formula  symmetry  method  remark  result
amorphous Ni55Lu17Al15Si13 oxide  -  ML-r²SCAN+rVV10  a learned potential made the glass  average bond length 2.013 Å
Sr2Ca2N2S  I4/mmm  ML-r²SCAN+rVV10  -  negative ratio of transverse to axial strain 0.230
Sr₄La₂PdAu₅  No. 65  ML-r²SCAN  -  −Re(ε)/Im(ε) at a wavelength of 633 nm 0.66
SiGa3Ge  I4/mmm  ML-r²SCAN  -  free-carrier plasma energy without interband screening 6.17 eV
F-43m AlSb (110) on top of P4₂/mnm SnO₂ (100)  -  ML-r²SCAN+rVV10 with HSE06 band edges  -  conduction band offset of AlSb with respect to SnO₂ 1.73 eV
KFe2Ni  Cmcm  ML-r²SCAN  -  450 nm reflectance 47.7 %
MnV₃Si₂B  No. 6  ML-r²SCAN  -  DOS at EF 0.466 per eV per atom
NiIrSn₂  No. 58  ML-r²SCAN  -  elastic tensor component C13 103 GPa
Fr2Sr2Sb2HBr  I4mm  ML-r²SCAN+rVV10  -  ρ 5.14 g/cm³
Ta₆Mo₅Fe  No. 71  ML-r²SCAN  -  lowest principal unscreened plasma frequency 4.65 eV
Hf₁₅Zn₂In₃Cu₁₃  No. 156  ML-r²SCAN  -  interband contribution to ε2 at 3 eV 12.4
Zr₄TaC₄  No. 87  ML-r²SCAN  -  lowest plasmon excitation energy 20.0 eV